Estimated by a model fitted to DFT

Task: estimate the ML-predicted r2SCAN+rVV10 result for the cubic YPt₃(100)/tetragonal TaAs(103) interface.
Answer: W_sep 3.1 J/m^2

Q: What does ML-predicted r2SCAN+rVV10 give for the bcc W(100)/CrB-type TaB(010) interface?
A: The W_sep is 8.6 J/m^2.